Machine-learning estimates, not calculations

According to ML-HSE06, Ga in place of one Hf atom next to an extra, interstitial Co atom in HfSiO4 (space group I41/amd) (remark: shallow levels aren't counted) has a transition level above valence band (-3/-4) of 7.15 eV.
At the ML-estimated r2SCAN level, Lu migration by the interstitial mechanism in SiC (space group P63mc) (4H, charge +1) shows a hopping barrier for long-range diffusion of 2.28 eV.
According to surrogate r2SCAN, interstitially diffusing Nb in charge state 0 in ZnS (zinc-blende) has a migration barrier of 1.18 eV.
According to ML-estimated HSE06, the B_Zr-Nb_Zr complex in monoclinic ZrO2 (remark: shallow levels aren't counted) has a ε(+1/0) − E_V of 0.84 eV.